# Approximate values from a learned model for real and hypothetical materials (not simulated directly)

cubic Te6Ir2Pd3Rh (space group F-43m, cubic); ML-r²SCAN; visible light transmittance of a 10 nm film 27.7 %
orthorhombic Ag2SiSe2S (space group Cmc21, orthorhombic); ML-r2SCAN+rVV10 and r2SCAN; maximum effective transverse piezoelectric stress constant of a clamped thin film 0.318 C m⁻²